Machine-learning estimates (not simulated directly).

Formula & Symmetry & Functional & Volume-normalised absorption cross-section of a small spherical particle in water over 400–700 nm [μm²/μm³] \\
\hline
LiEr$_6$S$_8$ & Fm-3m, cubic & ML-r2SCAN+rVV10 & 8.04 \\
Ca6Al2N & Fm-3m & ML-r2SCAN meta-GGA & 23.5 \\
Fe$_3$Co$_2$As$_4$ & P4$_2$/m, tetragonal & ML-r2SCAN meta-GGA & 14.9 \\
AuPdAgIn & F-43m, cubic & ML-r2SCAN meta-GGA & 36.3 \\
CaNi$_6$Pt$_6$ & Immm, orthorhombic & ML-r2SCAN meta-GGA & 15.1 \\
RhPt$_4$ & I4/m, tetragonal & ML-r2SCAN meta-GGA & 9.7 \\
Zr$_2$AgZn & P2$_1$/m, monoclinic & ML-r2SCAN meta-GGA & 18.5 \\
Nb3Zr2Rh & P4/mmm & ML-r2SCAN meta-GGA & 13.5 \\
Sr$_8$Zn$_5$Pt$_2$Au$_6$ & Cmcm, orthorhombic & ML-r2SCAN meta-GGA & 29.7 \\
Ba$_3$CeIn$_6$B$_2$Pt$_8$ & P-4m2, tetragonal & ML-r2SCAN meta-GGA & 23.9 \\
Pd$_3$AuIn & Cmcm, orthorhombic & ML-r2SCAN meta-GGA & 22.0 \\
Zr$_4$CoNi$_3$C$_4$ & P2$_1$/c, monoclinic & ML-r2SCAN meta-GGA & 14.1 \\
SrCu3Ge2 & C2/m & ML-r2SCAN meta-GGA & 21.8 \\
Zr$_4$Cu$_3$Al & C2/c, monoclinic & ML-r2SCAN meta-GGA & 17.5 \\
Y$_4$NiZn$_3$ & P4/mmm, tetragonal & ML-r2SCAN meta-GGA & 18.2 \\
ScPt$_3$Au$_4$ & Immm, orthorhombic & ML-r2SCAN meta-GGA & 13.0 \\